* ZrC(110) (rock salt type) covered by CuAu(101): ML-r2SCAN+rVV10 (remark: this method failed a lab check) reversible work per unit area to separate the interface into two free surfaces 3.08 J/m²
* Ir(111) on TaC(110) (rock salt structure): ML-r2SCAN+rVV10 (remark: this method failed a lab check) reversible work per unit area to separate the interface into two free surfaces 5.12 J/m²
* Ir(001) on TaSi2(10−11) (C40 structure): ML-r2SCAN+rVV10 (remark: this method failed a lab check) reversible work per unit area to separate the interface into two free surfaces 5.17 J/m²
* B-terminated Ta2B(001) (CuAl2 type) covered by Nb(110): ML-r2SCAN+rVV10 (remark: this method failed a lab check) reversible work per unit area to separate the interface into two free surfaces 5.17 J/m²
* ZrO2(110) (polar orthorhombic hafnia structure) covered by Rh(111): ML-r2SCAN+rVV10 (remark: this method failed a lab check) reversible work per unit area to separate the interface into two free surfaces 1.84 J/m²
* WO2(111) (tugarinovite type) covered by Ir(001): ML-r2SCAN+rVV10 (remark: this method failed a lab check) reversible work per unit area to separate the interface into two free surfaces 2.69 J/m²
* MoO2(−101) (tugarinovite type) covered by K(110): ML-r2SCAN+rVV10 (remark: this method failed a lab check) reversible work per unit area to separate the interface into two free surfaces 1.21 J/m²
* Ni2Si(210) (Co2Si type) covered by Bi(0001): ML-r2SCAN+rVV10 (remark: this method failed a lab check) reversible work per unit area to separate the interface into two free surfaces 1.23 J/m²